Task: estimate the ML-LDA result for the (11-20) surface of ScBe3 (R-3m).
Answer: surface energy per unit area 2.23 J m-2

Task: estimate the ML-r2SCAN+rVV10 result for CIPSe (R-3).
Answer: electron band mass 0.213 m_e

Q: What does ML-r²SCAN give for Ti4SnPd2W2 (P4/nmm)?
A: The estimated band gap is 0.00 eV.

Q: What does ML-r²SCAN give for the (111) lanthanum monotelluride surface (Fm-3m)?
A: The work function is 3.81 eV.

Task: estimate the ML-r²SCAN result for Sr5InAl5 (P-6m2).
Answer: estimated band gap 0.00 eV

Q: What does ML-r²SCAN give for the (013) surface of Fe2CuGe2 (Pmma)?
A: The surface energy per unit area is 1.50 J m-2.

Q: What does ML-r2SCAN with HSE06 band edges give for BaSi6 on GaSb(001) (remark: this method failed a lab check)?
A: The Schottky barrier to the conduction band is 0.27 eV.

Q: What does ML-r²SCAN give for the (001) Ca8CuGa2 surface (C2/m)?
A: The surface energy per unit area is 0.59 J m-2.

Task: estimate the ML-r²SCAN result for the (001) K2NaPuO5 surface (Immm).
Answer: surface energy per unit area 0.44 J m-2

Task: estimate the ML-r2SCAN+rVV10 result for the (111) HfCuZnP surface (P4/nmm).
Answer: surface energy per unit area 1.51 J m-2

Q: What does ML-r²SCAN give for the (110) P21W8Se3 surface (P4/mmm)?
A: The work function is 4.83 eV.

Task: estimate the ML model of the study of adsorption in HSE06+D4 (starting from r2SCAN's structures) result for the (001) NiIrPdSiAs surface (Imm2).
Answer: C adsorption energy (HSE06+D4) 3.11 eV

Q: What does ML-GGA-PBEsol give for Mn3RhN (Pm-3m)?
A: The resistivity ρ at 300 K is 56 uOhm cm.

Q: What does ML-r²SCAN give for Os3Ti5 (P-4m2)?
A: The average linear thermal expansion coefficient at 300 K is 6.6 ×10⁻⁶ K⁻¹.

Task: estimate the ML-r2SCAN+U, with HSE06's ε∞ result for Na3Fe5Au10S16O8 (P-42m).
Answer: low-frequency dielectric constant 9.9

Q: What does ML-r²SCAN give for BaMnCoAs2 (Fdd2)?
A: The formation energy per atom is -0.74 eV/atom.

Task: estimate the ML-r²SCAN result for GaTe2Pd12 (Cmmm).
Answer: G-modulus 35.0 GPa

Q: What does ML-r2SCAN+U give for the (011) Ni(PO3)2 surface (P2_1/c)?
A: The surface energy per unit area is 0.84 J m-2.

Q: What does ML-r2SCAN+rVV10 give for a neutral V_Ba center in BaGe7Te8 (R3m) (Ba-rich regime)?
A: The formation energy is 4.02 eV.

Task: estimate the ML-r2SCAN+rVV10 result for the (110) Ba8AuBi5 surface (I-4).
Answer: E_vac − E_VBM 3.21 eV

Q: What does ML-r2SCAN+U and HSE06 give for Cu3CoRh2O6 (P-3m1)?
A: The low-frequency dielectric constant is 9.5.

Task: estimate the ML-HSE06 result for Ra2Ni5GeO9 (P2_1).
Answer: electronic contribution to the dielectric constant 3.93

Q: What does ML-r2SCAN+rVV10 with HSE06 band edges give for CoAl(110) on Sr2TiO4(001) (K2NiF4 structure)?
A: The Schottky barrier to the conduction band is 0.69 eV.

Task: estimate the ML-r2SCAN+rVV10 result for amorphous Mg32Te68 (remark: a learned potential made the glass).
Answer: E-modulus 28.6 GPa